Estimates for ideal, clean interfaces

1. C(0001) [P6₃/mmc]/YTaO₄(010) [P2/c] junction: ML-estimated r2SCAN+rVV10 (remark: this method failed a lab check: work of separation) work of separation W_sep 0.3 J m-2
2. CoSi(100) [P2₁3]/Ni₃P(110) [I4̄] junction: ML-estimated r2SCAN+rVV10 work of separation W_sep 3.2 J m-2
3. PrCd(100) [Pm3̄m]/YOF(0001) [R3̄m] junction: ML-estimated r2SCAN+rVV10 (remark: this method failed a lab check: work of separation) work of separation W_sep 0.6 J m-2
4. Imm2 SrSi6N8(100) on P42/mnm ZnSb2O6(100): ML-estimated r2SCAN+rVV10 work of separation W_sep 3.9 J m-2
5. Cr₅B₃(001) [I4/mcm]/TaRu(110) [P4/mmm] junction: ML-estimated r2SCAN+rVV10 work of separation W_sep 5.8 J m-2
6. Fm-3m Au(111) on I4/mmm SrO2(001): ML-estimated r2SCAN+rVV10 (remark: this method failed a lab check: work of separation) work of separation W_sep 0.7 J m-2
7. ZrSi(010) [Cmcm]/SrSn(001) [Cmcm] junction: ML-estimated r2SCAN+rVV10 work of separation W_sep 1.2 J m-2
8. Mo(110)/scheelite-type CaMoO₄(001) interface: ML-estimated r2SCAN+rVV10 (remark: this method failed a lab check: a work of adhesion's change between two substrates) work of separation W_sep 1.8 J m-2
9. I4/mmm HfH2(101) on Fd-3m LaRu2(100): ML-estimated r2SCAN+rVV10 work of separation W_sep 2.8 J m-2
10. AuSn(101̄0) [P6₃/mmc]/Cu₃Sn(021) [Pmmn] junction: ML-estimated r2SCAN+rVV10 work of separation W_sep 1.8 J m-2
11. In(101)/spinel-type ZnGa₂O₄(001) interface: ML-estimated r2SCAN+rVV10 (remark: this method failed a lab check: a work of adhesion's change between two substrates) work of separation W_sep 0.9 J m-2
12. Na(110)/rhombohedral oxyfluoride-type YOF(0001) interface: ML-estimated r2SCAN+rVV10 (remark: this method failed a lab check: a work of adhesion's change between two substrates) work of separation W_sep 0.5 J m-2
13. I41/amd Sn(101) on P42/mnm MgH2(110): ML-estimated r2SCAN+rVV10 (remark: this method failed a lab check: work of separation) work of separation W_sep 0.5 J m-2
14. Rh(111) [Fm3̄m]/Ca₃SiO(001) [Pnma] junction: ML-estimated r2SCAN+rVV10 (remark: this method failed a lab check: work of separation) work of separation W_sep 2.1 J m-2
15. Fm-3m GdSb(100) on Aea2 Si2CN4(100): ML-estimated r2SCAN+rVV10 (remark: this method failed a lab check: work of separation) work of separation W_sep 1.4 J m-2
16. SrNbO₃(010) [Pnma]/RbTmO₂(0001) [R3̄m] junction: ML-estimated r2SCAN+rVV10 (remark: this method failed a lab check: work of separation) work of separation W_sep 0.3 J m-2